Estimated by a model fitted to DFT

F-43m BeSe(100) on R-3c LaAlO3(10-14) by ML-predicted r²SCAN+rVV10 -> work of separation W_sep 1.42 J m⁻²